Estimated by a model fitted to DFT

bixbyite yttrium(III) oxide in Ia-3, interstitial Cu diffusion, 2+ charge state by ML-predicted DFT-HSE06 → migration barrier 1.12 eV
zircon-type ZrSiO₄ in I4₁/amd, interstitial I diffusion, 1+ charge state by ML-estimated DFT-r2SCAN → migration barrier 0.31 eV
monoclinic zirconium oxide in P2₁/c, interstitial vanadium diffusion, 4+ charge state by surrogate DFT-r2SCAN → migration barrier 2.18 eV
zincblende zinc(II) sulfide in F-43m, S-vacancy-assisted migration of S-site Te, neutral charge state by ML-DFT-HSE06 → migration barrier 2.9 eV
zincblende aluminum arsenide in F-43m, As-vacancy-assisted migration of As-site P, 1- charge state by estimated DFT-HSE06 → migration barrier 2.51 eV
bixbyite indium sesquioxide in Ia-3, O-vacancy-assisted migration of O-site C, neutral charge state by ML-estimated DFT-r2SCAN → migration barrier 2.15 eV
4H-silicon carbide in P6₃mc, Si-vacancy-assisted migration of Si-site Nb, neutral charge state by ML-estimated DFT-r2SCAN → migration barrier 4.84 eV
hexagonal lanthanum(III) oxide in P-3m1, interstitial Bi diffusion, 1+ charge state by ML-DFT-r2SCAN → migration barrier 0.82 eV
rutile stannic oxide in P4₂/mnm, interstitial S diffusion, neutral charge state by ML-predicted DFT-r2SCAN → migration barrier 0.71 eV
ZnTe in F-43m, Ga migration by the interstitial mechanism, zinc-blende, charge +3 by ML-predicted DFT-r2SCAN → migration barrier 1.06 eV
BN in F-43m, Re migration by the vacancy mechanism, zinc-blende, on B's site, paired with a vacancy of B, charge -4 by estimated DFT-r2SCAN → migration barrier 3.49 eV
zincblende boron arsenide in F-43m, B-vacancy-assisted migration of B-site Re, 1+ charge state by ML-predicted DFT-r2SCAN → migration barrier 3.85 eV
rocksalt magnesia in Fm-3m, interstitial N diffusion, 3+ charge state by surrogate DFT-r2SCAN → migration barrier 1.36 eV
rhombohedral yttrium oxyfluoride in R-3m, interstitial Mn diffusion, 2+ charge state by ML-estimated DFT-HSE06 → migration barrier 2.16 eV
Al2O3 in C2/m, Ta migration by the interstitial mechanism, θ-phase, charge +2 by ML-estimated DFT-r2SCAN → migration barrier 1.42 eV
fluorite-type calcium fluoride in Fm-3m, Ca-vacancy-assisted migration of Ca-site Be, 2- charge state by ML-predicted DFT-r2SCAN → migration barrier 1.49 eV
GaP in F-43m, Ca migration by the interstitial mechanism, zinc-blende, charge +2 by ML-DFT-r2SCAN → migration barrier 1.5 eV
zincblende zinc(II) selenide in F-43m, interstitial Br diffusion, 1+ charge state by ML-DFT-r2SCAN → migration barrier 0.63 eV
fcc aluminum in Fm-3m, Al-vacancy-assisted migration of Al-site As by surrogate DFT-r2SCAN → migration barrier 0.91 eV
monoclinic hafnium dioxide in P2₁/c, O-vacancy-assisted migration of O-site As, 1- charge state by ML-predicted DFT-HSE06 → migration barrier 3.38 eV
wurtzite aluminum nitride in P6₃mc, interstitial Bi diffusion, 5+ charge state by surrogate DFT-r2SCAN → migration barrier 2.54 eV
diamond-cubic silicon in Fd-3m, Si-vacancy-assisted migration of Si-site Li, 1+ charge state by ML-estimated DFT-HSE06 → migration barrier 1.46 eV
cuprite dicopper oxide in Pn-3m, interstitial Ti diffusion, 2+ charge state by ML-DFT-HSE06 → migration barrier 0.48 eV
diamond-cubic carbon in Fd-3m, interstitial W diffusion, 1+ charge state by ML-estimated DFT-r2SCAN → migration barrier 3.73 eV